orthorhombic MgMn2Au3 [Fddd, orthorhombic], (001)-oriented surface
functional: an ML model of the study of adsorption in HSE06 (starting from r2SCAN's structures)
adsorption energy E_ads of O at the HSE06 level: 0.41 eV

Li2ZnPbS4 [I-4], (100) surface
functional: ML-RPBE
H adsorption energy (RPBE): -0.03 eV

hexagonal PtIn [P6_3/mmc, hexagonal], (10-10)-oriented surface
functional: ML-RPBE
C adsorption energy (RPBE): 4.05 eV

tetragonal MgSiAs2 [I-42d, tetragonal], (110)-oriented surface
functional: ML-RPBE
N adsorption energy (RPBE): 0.70 eV

monoclinic V6Fe2O [C2/m, monoclinic], (110)-oriented surface
functional: ML-RPBE
H adsorption energy (RPBE): -0.80 eV

tetragonal Co5SiN2 [I4/mcm, tetragonal], (001)-oriented surface
functional: ML-BEEF-vdW, on RPBE's structures
ΔE_ads of O* (DFT, BEEF-vdW): 0.34 eV

YPdAl2 [R-3m], (0001) surface
functional: ML-RPBE
C adsorption energy (RPBE): 2.03 eV

orthorhombic CoPd5 [Cmmm, orthorhombic], (151)-oriented surface
functional: ML-RPBE
RPBE adsorption energy of OH: 0.43 eV

triclinic Ni3Pd8Ru [P-1, triclinic], (1-10)-oriented surface
functional: an ML model of the study of adsorption in HSE06+D4 (starting from r2SCAN's structures)
energy of adsorption of hydrogen from D4-corrected HSE06: -0.76 eV

tetragonal Cu4Te2SeS [I-42m, tetragonal], (301)-oriented surface
functional: an ML model of the study of adsorption in HSE06 (starting from r2SCAN's structures)
adsorption energy E_ads of S at the HSE06 level: 0.35 eV

orthorhombic TePd2Li [Pmmn, orthorhombic], (001)-oriented surface
functional: an ML model of the study of adsorption in HSE06 (starting from r2SCAN's structures)
energy of adsorption of HCOO from the Heyd–Scuseria–Ernzerhof (HSE06) functional: -1.18 eV

Ti2PtCu2 [Immm], (110) surface
functional: an ML model of the study of adsorption in HSE06 (starting from r2SCAN's structures)
energy of adsorption of CO from the Heyd–Scuseria–Ernzerhof (HSE06) functional: -2.03 eV

tetragonal ordered Zn0.125Mg0.875 [I4/mmm, tetragonal], (001)-oriented surface
functional: ML-RPBE
H adsorption energy (RPBE): 0.10 eV

orthorhombic GaTaO2 [Cmmm, orthorhombic], (201)-oriented surface
functional: ML-RPBE
RPBE adsorption energy of OH: -0.93 eV

trigonal TiMoSiC [P-3m1, trigonal], (10-10)-oriented surface
functional: ML-r²SCAN
energy of hydrogen adsorption with the regularized-restored SCAN (r²SCAN) functional: -0.37 eV

monoclinic BaNb2O6 [P2, monoclinic], (021)-oriented surface
functional: an ML model of the study of adsorption in HSE06+D4 (starting from r2SCAN's structures)
adsorption energy E_ads of H2O calculated using HSE06 with the D4 dispersion correction: -1.05 eV

monoclinic Mo2Au [C2/m, monoclinic], (30-1)-oriented surface
functional: ML-RPBE
H adsorption energy (RPBE): -0.52 eV

WMoO6 [R3], (11-20) surface
functional: an ML model of the study of adsorption in HSE06+D4 (starting from r2SCAN's structures)
adsorption energy E_ads of OH calculated using HSE06 with the D4 dispersion correction: 1.67 eV

tetragonal Hf8Si [I4/mmm, tetragonal], (110)-oriented surface
functional: ML-RPBE
H adsorption energy (RPBE): -0.90 eV

Sc5NbN4 [C2/m], (20-1) surface
functional: ML-RPBE
Cl adsorption energy (RPBE): -3.00 eV

rhombohedral BaVCuSi [R3m, rhombohedral], (11-20)-oriented surface
functional: ML-r²SCAN
energy of sulfur adsorption with the regularized-restored SCAN (r²SCAN) functional: -3.13 eV

trigonal CrNb2Se4 [P-3m1, trigonal], (10-11)-oriented surface
functional: an ML model of the study of adsorption in HSE06 (starting from r2SCAN's structures)
adsorption energy E_ads of F at the HSE06 level: -0.99 eV

tetragonal SrVCoP2 [I-4m2, tetragonal], (103)-oriented surface
functional: ML-r²SCAN
NH2 adsorption energy (r2SCAN): -0.89 eV

tetragonal CdSiAs2 [I-42d, tetragonal], (110)-oriented surface
functional: ML-RPBE
RPBE adsorption energy of OH: -0.26 eV